Properties predicted by machine learning for materials that may not exist.

At the ML-r2SCAN+rVV10 level, bilayer VTe2 (remark: this method failed a lab check) shows a W_sep of 0.361 J/m². At the ML-r2SCAN+rVV10 level, bilayer Ta2AuSe4 (remark: this method failed a lab check) shows a W_sep of 0.395 J/m². According to ML-r2SCAN+rVV10, bilayer TaSrTe3 (remark: this method failed a lab check) has a W_sep of 0.344 J/m². According to ML-r2SCAN+rVV10, bilayer InSBr (remark: this method failed a lab check) has a W_sep of 0.204 J/m². According to ML-r2SCAN+rVV10, bilayer MnBr2 (remark: this method failed a lab check) has a W_sep of 0.195 J/m². According to ML-r2SCAN+rVV10, bilayer V2NiS4 (remark: this method failed a lab check) has a W_sep of 0.391 J/m². At the ML-r2SCAN+rVV10 level, bilayer SrCNSCl(H2O) (remark: this method failed a lab check) shows a W_sep of 0.559 J/m². At the ML-r2SCAN+rVV10 level, bilayer BiCl3 (remark: this method failed a lab check) shows a W_sep of 0.192 J/m².